Formula; Space group; System; Method; Remark; Result
amorphous P64Cu19Ti10Ta7; -; -; ML-r²SCAN; a learned potential made the glass; formation energy relative to the pure elements -0.2 eV per atom
hexagonal YLuO3; P63cm; Zr_Lu center; ML-HSE06; further charges may be stable; ε(+/0) − Ev 4.3 eV
Fm-3m Co2FeAl(110) on P41212 SiO2(100); -; -; ML-r2SCAN+rVV10 with HSE06 band edges; this method failed a lab check; electron barrier height 3.4 eV
monoclinic Ba6Au2O; P21/c; (001) facet; ML-r²SCAN; -; work function φ 2.3 eV
NiAl(110)/NaCl(001); -; -; ML-r2SCAN+rVV10 with HSE06 band edges; -; electron barrier height 3.7 eV
triclinic Gd3Y2I8NCl4; P-1; -; ML-r2SCAN+rVV10; -; hole effective mass 2.5 m_e
amorphous Ge50Cu50 oxide; -; -; ML-r2SCAN with HSE06's shift; "a learned potential made the glass; this method failed a lab check"; predicted Tauc gap 3.8 eV
hexagonal GaTi2SiN5; P-6m2; -; ML-r²SCAN; without LO-TO splitting; highest optical phonon frequency at Γ 923 cm⁻¹
triclinic Ta4Cu39Ni13Ag12Pd8Rh4; P1; -; ML-r²SCAN; -; formation energy from the elements 0.0 eV per atom
melt-quenched amorphous Ta–Si–Ge–O (22.2 at.% Ta, 5.9 at.% Si, 1.5 at.% Ge and 70.4 at.% O); -; -; ML-r2SCAN+rVV10; a learned potential made the glass; density (d) 6.3 g/cm³
tetragonal HgBeSn2P4; I-4; -; ML-r²SCAN; -; formation energy from the elements -0.1 eV per atom
FeCo3Ag6Ir3; Pmmm; -; ML-r²SCAN; -; Drude plasma energy ħΩ_p 4.6 eV
monoclinic Ba3Sr4ZrNb2O14; Cm; -; ML-r²SCAN; -; elastic shear modulus 63 GPa
melt-quenched amorphous GaGeTeSe (atomic ratio Ga:Ge:Te:Se = 25:4:48:23); -; -; ML-HSE06; a learned potential made the glass; predicted band gap excluding tail states 1.5 eV
monoclinic Ba2C6O13; C2/m; (100) facet; ML-RPBE; -; C adsorption energy (RPBE) 4.8 eV
orthorhombic Fe2Co2SnIrF2; Amm2; -; ML-r²SCAN; -; bulk modulus K 96 GPa
rhombohedral cobalt(III) sulfate (Co2(SO4)3); R-3c; -; ML-r2SCAN+U; -; CBM effective mass 15 m_e
PtAl2 deposited on AlGaN2(000-1); -; -; ML-r2SCAN with HSE06 band edges; this method failed a lab check; electron barrier height 2.1 eV
orthorhombic TaGa2Re16Mo2Os2; Amm2; -; ML-r²SCAN; -; bulk modulus K 336 GPa
tetragonal Pt12Si5; I4/m; (132) facet; ML-r²SCAN; -; Ead of H using r²SCAN -0.5 eV
monoclinic CsLi8Ir3Rh2O16; C2/c; -; ML-r²SCAN; -; predicted band-gap energy 0.0 eV
monoclinic Gd24ScGa7O48; Cm; -; ML-r²SCAN; -; elastic shear modulus 60 GPa
titanium in palladium at 700 K; -; -; ML-r²SCAN; -; free energy of grain boundary segregation 0.0 eV
monoclinic CsNa2AlO3; C2/m; neutral V_O center, μ_O at the O-rich limit; ML-r²SCAN; -; defect formation enthalpy ΔHf 6.2 eV